Predictions of a model fitted to DFT for real and hypothetical materials (not simulated directly)

Crystal	Method	Remark	Formation energy [eV/atom]
a-SiGaGeInO$_{x}$ (Si:Ga:Ge:In = 37:25:19:19)	ML-r2SCAN+rVV10	a learned potential made the glass	-2.25
amorphous Sn56La28S16 oxide	ML-r2SCAN+rVV10	a learned potential made the glass	-2.34
a-Si–N–O–H (58 at.% Si, 4 at.% N, 8 at.% O and 30 at.% H, mass density 1.809 g cm⁻³)	ML-r2SCAN+rVV10	a learned potential made the glass	-0.24
a-Ge–Sb–Te–Se (7 at.% Ge, 14 at.% Sb, 17 at.% Te and 62 at.% Se)	ML-r2SCAN+rVV10	a learned potential made the glass	-0.06
Fe–W–B metallic glass (63 at.% Fe, 16 at.% W and 21 at.% B)	ML-r²SCAN	a learned potential made the glass	0.11
a-TaTiHfO$_{x}$ (Ta:Ti:Hf = 46:38:16)	ML-r2SCAN+rVV10	a learned potential made the glass	-3.22
a-AlSnZnO$_{x}$ (Al:Sn:Zn = 57:33:10)	ML-r2SCAN+rVV10	a learned potential made the glass	-2.51
a-W–As–S (29 at.% W, 26 at.% As and 45 at.% S)	ML-r2SCAN+rVV10	a learned potential made the glass	-0.37
amorphous Sb14Ge7P6Te73	ML-r2SCAN+rVV10	a learned potential made the glass	0.08
a-Sb–P–Se (33 at.% Sb, 6 at.% P and 61 at.% Se)	ML-r2SCAN+rVV10	a learned potential made the glass	-0.16
a-Zr-Hf-O-N (cation ratio Zr:Hf = 58:42, N/(N+O) = 0.55)	ML-r2SCAN+rVV10	a learned potential made the glass	-2.56
amorphous Si91La9 oxynitride with 50% N	ML-r2SCAN+rVV10	a learned potential made the glass	-2.01
a-Si–As–Se (22 at.% Si, 11 at.% As and 67 at.% Se)	ML-r2SCAN+rVV10	a learned potential made the glass	-0.26
In$_{0.33}$Ga$_{0.32}$Si$_{0.21}$Ba$_{0.14}$O$_{1.535}$ glass	ML-r2SCAN+rVV10	a learned potential made the glass	-2.33
a-InHfO$_{x}$ (In:Hf = 68:32)	ML-r2SCAN+rVV10	a learned potential made the glass	-2.46
a-Si-Y-Hf-O-N (cation ratio Si:Y:Hf = 58:23:19, N/(N+O) = 0.59)	ML-r2SCAN+rVV10	a learned potential made the glass	-2.15